compound, symmetry, functional, result
ordered Mg0.5Zn0.5MnSn, P4mm, ML-r²SCAN, absorption of a small sphere in water (400 to 700 nm) 12.4 μm²/μm³
AgGaTe2 (silver gallium telluride), I-42d, ML-r2SCAN+rVV10, distance to the next conduction band 1.05 eV